Machine-learning estimates, not calculations

- film of rhombohedral Ni3S2 (10-11) on palmierite-type Ba3P2O8 (0001): surrogate r²SCAN+rVV10 (remark: this method failed a lab check: work of separation) work of separation 0.37 J/m²
- C2/m Nb6C5(110) on R3m Sb2TeSe2(0001): surrogate r²SCAN+rVV10 (remark: this method failed a lab check: work of separation) work of separation 1.69 J/m²
- film of cubic TiC (100) on monoclinic InTaO4 (11-1): surrogate r²SCAN+rVV10 (remark: this method failed a lab check: work of separation) work of separation 1.24 J/m²
- Ni(001) on Sr-ended SrSnO3(010) (orthorhombic perovskite structure): surrogate r²SCAN+rVV10 (remark: this method failed a lab check: a work of adhesion's change between two substrates) work of separation 1.27 J/m²
- film of cubic Cu3Au (110) on cubic Yb (100): surrogate r²SCAN+rVV10 work of separation 2.63 J/m²
- film of fcc Au (111) on hcp Tl (10-10): surrogate r²SCAN+rVV10 work of separation 1.5 J/m²
- film of fcc Pd (100) on orthorhombic IrSi (010): surrogate r²SCAN+rVV10 work of separation 4.06 J/m²
- film of hexagonal Cr2AlC (10-10) on trigonal Sb2Te (0001): surrogate r²SCAN+rVV10 work of separation 0.95 J/m²